Estimates, from a fitted model

# ML-estimated volume per atom [Å³/atom]; ML-estimated bulk modulus [GPa]; ML-estimated Young's modulus [GPa]; ML-estimated total thermal conductivity [W/(m K)]
La21Mn7.2Fe0.8Sn7C12 (Fm-3m): 24.0 65 86 1.32
BaH<sub>7</sub>C<sub>3</sub>ClO<sub>5</sub>F: 11.18 20.7 25.2 1.27
Ba<sub>7</sub>Se<sub>4</sub>H<sub>2</sub>O<sub>15</sub>: 17.66 47.9 54 1.21
Co<sub>2</sub>TeC<sub>8</sub>Cl<sub>2</sub>S<sub>8</sub>: 22.4 12.2 18.3 2.19
TcB4H6Se4: 14.48 17.0 25.8 2.54
Sr<sub>4</sub>TaAlO<sub>8</sub>: 13.69 128 178 1.74
KSrNb<sub>2</sub>ClO<sub>6</sub>: 16.14 63 98 1.75
NiTePb: 22.6 55 67 10.9